A fitted model's guesses for real and hypothetical materials

## ZrNCl (Pmmn, #59)
ML-r2SCAN + SOC results
valence spin splitting coefficient α: 0.000 eV Å

## K₂Mg(TeO₃)₂ (R-3m, #166)
ML-r2SCAN + SOC results
valence spin splitting coefficient α: 0.000 eV Å